# A fitted model's guesses for known or invented materials

ML-r²SCAN run on SrFe2As2 (space group P-3m1) finished: largest phonon band gap = 4 1/cm
ML-r²SCAN run on YAlN2 (space group Pmc21) finished: largest phonon band gap = 0 1/cm